Surrogate-model predictions

Task: estimate the ML-estimated r²SCAN+rVV10 result for the W₂B(101)/tetragonal YSi₂(001) interface.
Answer: separation work 4.23 J m⁻²

Q: What does ML-estimated r²SCAN+rVV10 give for the LaRh(001)/Co₂Si(001) interface?
A: The separation work is 3.21 J m⁻².